Machine-learning estimates, not calculations

crystal, functional, remark, result
La10Si8O3(10-10) on Ta(100), ML-estimated r2SCAN+rVV10, -, work of separation (WoS) 2.8 J/m2
Hf3Si2(100) on K2PtS2(011), ML-estimated r2SCAN+rVV10, this method failed a lab check: work of separation, work of separation (WoS) 1.1 J/m2
R-3m RbSmSe2(10-11) on Pm-3m BaSnO3(100), ML-estimated r2SCAN+rVV10, -, work of separation (WoS) 0.8 J/m2
Ni3Sn4(100) on Ti8Se3(001), ML-estimated r2SCAN+rVV10, -, work of separation (WoS) 2.8 J/m2
Al(111) in contact with HfGeO4(112), ML-estimated r2SCAN+rVV10, this method failed a lab check: a work of adhesion's change between two substrates, interfacial cleavage energy 2 J/m2
I4/mcm SrS2(001) on Pm-3m SrTiO3(100), ML-estimated r2SCAN+rVV10, -, work of separation (WoS) 0.7 J/m2
PrMg2(110) on BaNb7O9(001), ML-estimated r2SCAN+rVV10, -, work of separation (WoS) 1.8 J/m2
Rb2TeCl6(111) on Mg3Nb6O11(0001), ML-estimated r2SCAN+rVV10, -, work of separation (WoS) 1.1 J/m2
Nb5Si3(110) on ZnV2O6(201), ML-estimated r2SCAN+rVV10, this method failed a lab check: work of separation, work of separation (WoS) 3 J/m2
R-3m PtTe(0001) on I-42d AgInS2(110), ML-estimated r2SCAN+rVV10, this method failed a lab check: work of separation, work of separation (WoS) 0.4 J/m2
R-3m RbPrSe2(10-14) on Pnma GeSe(100), ML-estimated r2SCAN+rVV10, -, work of separation (WoS) 0.5 J/m2
R-3c Al2O3(0001) on C2/c SrAl4O7(110), ML-estimated r2SCAN+rVV10, -, work of separation (WoS) 2.4 J/m2
SnO2(100) on BaBr2(100), ML-estimated r2SCAN+rVV10, -, work of separation (WoS) 0.9 J/m2
C2/c ZnSiO3(100) on P63mc BeO(0001)B, ML-estimated r2SCAN+rVV10, -, work of separation (WoS) 2.1 J/m2
AgInSe2(110) on KI(100), ML-estimated r2SCAN+rVV10, -, work of separation (WoS) 0.2 J/m2
Hf2Ge(211) on WSi2(101), ML-estimated r2SCAN+rVV10, -, work of separation (WoS) 3.6 J/m2